Estimates for ideal, clean interfaces

With ML-estimated r²SCAN+rVV10, we obtain for tetragonal FeNi(101) covered by trigonal V6C5(0001) an interfacial work of separation of 5 J/m2.
With ML-estimated r²SCAN+rVV10, we obtain for tetragonal TiGa3(001) covered by hexagonal Ti(10-11) an interfacial work of separation of 4.1 J/m2.